Estimated by a model fitted to DFT

{"compound": "Fm-3m CaTe(100) on P3121 GeO2(10-11)", "method": "ML-r2SCAN+rVV10", "work of separation [J/m²]": 0.8}
{"compound": "Fm-3m NdTe(100) on P63/mmc NiSb(10-11)", "method": "ML-r2SCAN+rVV10", "work of separation [J/m²]": 1.8}
{"compound": "interface between Pb(111) and MgWO4(010)", "method": "ML-r2SCAN+rVV10", "remark": "this method failed a lab check: a work of adhesion's change between two substrates", "work of separation [J/m²]": 0.4}
{"compound": "Aea2 Si2CN4(100) with a Pm-3m HfRu(100) overlayer", "method": "ML-r2SCAN+rVV10", "remark": "this method failed a lab check: work of separation", "work of separation [J/m²]": 2.7}
{"compound": "Fm-3m Ag(110) with a C2/m NbAs2(20-1) overlayer", "method": "ML-r2SCAN+rVV10", "work of separation [J/m²]": 1.8}
{"compound": "P63/mmc PtSb(10-11) with an I4/mmm Gd2BiO2(101) overlayer", "method": "ML-r2SCAN+rVV10", "work of separation [J/m²]": 1.4}
{"compound": "Pcca BiGaO3(001) with a Pm-3m CsCl(100) overlayer", "method": "ML-r2SCAN+rVV10", "work of separation [J/m²]": 0.5}
{"compound": "R3c BiFeO3(11-20) with a Fm-3m SrF2(110) overlayer", "method": "ML-r2SCAN+rVV10", "work of separation [J/m²]": 1}
{"compound": "Pnma Pt3Ge2(100) with a P63/mmc Pt2Si3(0001) overlayer", "method": "ML-r2SCAN+rVV10", "work of separation [J/m²]": 3.2}
{"compound": "Fm-3m Ni(110) with a P63/mcm Zr5Al3C(10-11) overlayer", "method": "ML-r2SCAN+rVV10", "work of separation [J/m²]": 4.2}
{"compound": "Fm-3m PmPo(100) on C2/c BiVO4(010)", "method": "ML-r2SCAN+rVV10", "remark": "this method failed a lab check: work of separation", "work of separation [J/m²]": 1.4}
{"compound": "P41212 SiO2(100) on Fm-3m AgBr(110)", "method": "ML-r2SCAN+rVV10", "work of separation [J/m²]": 1.1}
{"compound": "Fm-3m LiF(100) with a Cmce Ba5Sb4(100) overlayer", "method": "ML-r2SCAN+rVV10", "work of separation [J/m²]": 0.3}
{"compound": "R-3c NdAlO3(11-20) on F-43m InAs(110)", "method": "ML-r2SCAN+rVV10", "work of separation [J/m²]": 0.8}
{"compound": "I4/mcm Mo5Si3(100) on R-3m KLaTe2(10-14)", "method": "ML-r2SCAN+rVV10", "remark": "this method failed a lab check: work of separation", "work of separation [J/m²]": 1.5}
{"compound": "Im-3m W(110) on P63/mmc PtSb(10-11)", "method": "ML-r2SCAN+rVV10", "work of separation [J/m²]": 3.4}
{"compound": "P42/mnm GeO2(110) with a Fm-3m Au(110) overlayer", "method": "ML-r2SCAN+rVV10", "remark": "this method failed a lab check: work of separation", "work of separation [J/m²]": 0.9}
{"compound": "Fm-3m Co(100) with a Pm-3m ErMg(100) overlayer", "method": "ML-r2SCAN+rVV10", "work of separation [J/m²]": 3.2}
{"compound": "P-6m2 WC(10-11) with an I-4 Zr3Te(101) overlayer", "method": "ML-r2SCAN+rVV10", "work of separation [J/m²]": 3.9}
{"compound": "P21/m HfTe3(001) on F-43m CdS(100)", "method": "ML-r2SCAN+rVV10", "remark": "this method failed a lab check: work of separation", "work of separation [J/m²]": 0.3}
{"compound": "interface between Tl(0001) and TaB(111)", "method": "ML-r2SCAN+rVV10", "remark": "this method has passed no lab check, and failed one on pairs that react", "work of separation [J/m²]": 1.7}
{"compound": "P-3m1 Sm2O2Se(01-11) with a R-3m NaHoS2(10-14) overlayer", "method": "ML-r2SCAN+rVV10", "work of separation [J/m²]": 0.9}
{"compound": "P63/mmc V2GaC(0001) on P-62m Pt2Ge(11-21)", "method": "ML-r2SCAN+rVV10", "work of separation [J/m²]": 4.9}
{"compound": "Pm-3m PrMg(110) with an I-4 Ni3P(110) overlayer", "method": "ML-r2SCAN+rVV10", "work of separation [J/m²]": 2.7}
{"compound": "Fm-3m TiC(100) with a Cmcm Nb2B3(111) overlayer", "method": "ML-r2SCAN+rVV10", "work of separation [J/m²]": 3}
{"compound": "P6/mmm LaZn5(11-21) with an I4/m Nb4N5(001) overlayer", "method": "ML-r2SCAN+rVV10", "work of separation [J/m²]": 2.1}
{"compound": "I4/mmm NbPd3(112) with a P6/mmm LaCu2(0001) overlayer", "method": "ML-r2SCAN+rVV10", "work of separation [J/m²]": 3.2}
{"compound": "I4/mmm Rb2HgO2(001) with a Pm-3m ScAl3(100) overlayer", "method": "ML-r2SCAN+rVV10", "remark": "this method failed a lab check: work of separation", "work of separation [J/m²]": 1.1}
{"compound": "Pnma LaLuO3(001) with a Fm-3m Co(111) overlayer", "method": "ML-r2SCAN+rVV10", "remark": "this method failed a lab check: work of separation", "work of separation [J/m²]": 1.6}
{"compound": "P63/mmc Nb2AlC(0001) with an I4/mcm TiSb2(101) overlayer", "method": "ML-r2SCAN+rVV10", "work of separation [J/m²]": 3.5}
{"compound": "P63/mmc Os(10-11) with an I-4 Ni3P(110) overlayer", "method": "ML-r2SCAN+rVV10", "work of separation [J/m²]": 4.1}
{"compound": "P42/m La2Pd2O5(100) with a P-3m1 Mg3Sb2(10-11) overlayer", "method": "ML-r2SCAN+rVV10", "work of separation [J/m²]": 1.2}